Q: What does ML-r²SCAN give for Hf7MoO16 (space group Fm-3m)?
A: The predicted E$_{g}$ is 1.26 eV.

Task: estimate the ML-r2SCAN+rVV10 result for Na(110) on In2O3(01−12) (corundum structure) (remark: this method failed a lab check).
Answer: work of interfacial separation per unit area 1.57 J m-2

Task: estimate the ML-r2SCAN+rVV10 result for a (0 0 1)-oriented surface of lead tin oxide PbSn$_{2}$O$_{4}$ (space group C2/m, #12).
Answer: surface energy γ 0.24 J m-2

Q: What does an ML model of a dielectric-dependent hybrid + SOC give for β-AlGaO3/β-Al0.5In0.25Ga1.25O3 on β-Al0.75Ga1.25O3(001) (remark: this method failed a lab check)?
A: The E$_{v}$(β-AlGaO$_{3}$) - E$_{v}$(β-Al$_{0.5}$In$_{0.25}$Ga$_{1.25}$O$_{3}$) is -0.22 eV.